Surrogate-model predictions

crystal, symmetry, case, functional, remark, result
monoclinic ZrO2, -, Sn on Zr's site next to interstitial Cu, ML-HSE06, shallow levels aren't counted, +3/+2 level relative to the VBM 0.54 eV
monoclinic HfO2, P21/c, tantalum atom occupying a hafnium site paired with a Be_i interstitial, surrogate HSE06, shallow levels aren't counted, ε(0/-1) above the valence band maximum 5.15 eV